Task: estimate the ML-r2SCAN result for amorphous SiO2/HfO2 with an oxide layer of 50% Al and 50% Gd (remark: a learned potential made the glass; this method failed a lab check; the HfO2 is largely crystalline).
Answer: ΔVt -0.207 V

Task: estimate the ML-r2SCAN result for an amorphous SiO₂–HfO₂ dielectric stack incorporating an interlayer of thorium oxide (remark: a learned potential made the glass; this method failed a lab check; the HfO2 is largely crystalline).
Answer: ΔVt -0.413 V

Task: estimate the ML-r2SCAN result for an amorphous SiO₂/HfO₂ gate stack with 75% Zr–25% Sn oxide dipole layer (remark: a learned potential made the glass; this method failed a lab check; the HfO2 is largely crystalline).
Answer: ΔVt -0.140 V

Task: estimate the ML-r2SCAN result for amorphous SiO2/HfO2 with an oxide layer of 75% U and 25% Po (remark: a learned potential made the glass; this method failed a lab check; the HfO2 is largely crystalline).
Answer: ΔVt -0.518 V

Q: What does ML-r2SCAN give for an amorphous SiO₂/HfO₂ gate stack with 75% Ta–25% Sm oxide dipole layer (remark: a learned potential made the glass; this method failed a lab check; the HfO2 is largely crystalline)?
A: The ΔVt is -0.194 V.

Task: estimate the ML-r2SCAN result for an amorphous SiO₂/HfO₂ gate stack with 75% B–25% V oxide dipole layer (remark: a learned potential made the glass; this method failed a lab check; the HfO2 is largely crystalline).
Answer: ΔVt -0.163 V

Task: estimate the ML-r2SCAN result for an amorphous SiO₂/HfO₂ gate stack with 50% Ga–50% V oxide dipole layer (remark: a learned potential made the glass; this method failed a lab check; the HfO2 is largely crystalline).
Answer: ΔVt -0.018 V

Task: estimate the ML-r2SCAN result for an amorphous SiO₂/HfO₂ gate stack with 75% Ag–25% Ba oxide dipole layer (remark: a learned potential made the glass; this method failed a lab check; the HfO2 is largely crystalline).
Answer: ΔVt -1.099 V

Task: estimate the ML-r2SCAN result for an amorphous SiO₂/HfO₂ gate stack with 75% V–25% Sc oxide dipole layer (remark: a learned potential made the glass; this method failed a lab check; the HfO2 is largely crystalline).
Answer: ΔVt -0.181 V

Task: estimate the ML-r2SCAN result for amorphous SiO2/HfO2 with an oxide layer of 75% Gd and 25% La (remark: a learned potential made the glass; this method failed a lab check; the HfO2 is largely crystalline).
Answer: ΔVt -0.506 V

Task: estimate the ML-r2SCAN result for an amorphous SiO₂/HfO₂ gate stack with 75% Nb–25% Th oxide dipole layer (remark: a learned potential made the glass; this method failed a lab check; the HfO2 is largely crystalline).
Answer: ΔVt -0.201 V

Task: estimate the ML-r2SCAN result for an amorphous SiO₂/HfO₂ gate stack with 75% Nb–25% Sn oxide dipole layer (remark: a learned potential made the glass; this method failed a lab check; the HfO2 is largely crystalline).
Answer: ΔVt -0.217 V

Task: estimate the ML-r2SCAN result for amorphous SiO2/HfO2 with an oxide layer of 50% Ta and 50% Tc (remark: a learned potential made the glass; this method failed a lab check; the HfO2 is largely crystalline).
Answer: ΔVt -0.252 V

Task: estimate the ML-r2SCAN result for an amorphous SiO₂/HfO₂ gate stack with 75% Zr–25% Nb oxide dipole layer (remark: a learned potential made the glass; this method failed a lab check; the HfO2 is largely crystalline).
Answer: ΔVt -0.087 V

Task: estimate the ML-r2SCAN result for an amorphous SiO₂/HfO₂ gate stack with 50% Al–50% Pr oxide dipole layer (remark: a learned potential made the glass; this method failed a lab check; the HfO2 is largely crystalline).
Answer: ΔVt -0.328 V

Task: estimate the ML-r2SCAN result for an amorphous SiO₂/HfO₂ gate stack with 75% Yb–25% Hg oxide dipole layer (remark: a learned potential made the glass; this method failed a lab check; the HfO2 is largely crystalline).
Answer: ΔVt -0.550 V